Na3La3Ti7Sb3S24 (Fmm2) by ML-r²SCAN → absorption cross section per unit volume of a small sphere in water from 700 to 1350 nm 2.72 μm²/μm³
ReW3 (Fm-3m) by ML-r²SCAN → imaginary permittivity ε″ at 633 nm 23.9
CaAu4ZnGa2 (R-3m) by ML-r²SCAN → density of states at the Fermi level 0.305 per eV per atom
RbCdCl3 (Pm-3m) by ML-r2SCAN and r2SCAN+rVV10 → ε_ionic 8.7
Ra5As2O2 (Fmmm) by ML-r2SCAN+rVV10 → estimated ∂E_g/∂(ln V) -1.50 eV
BaAl8V2Ga2Pt4 (P4/nmm) by ML-r²SCAN → average interband dielectric loss factor ε″ over the 800–2500 nm band 30.4
TaMnO(AsO4) (P-1) by ML-r2SCAN+U and HSE06 → n 1.97
SrMn2CdSnO8 (R-3) by ML-r2SCAN shifted to the HSE06 gap → refractive index along the c axis at 589 nm 2.19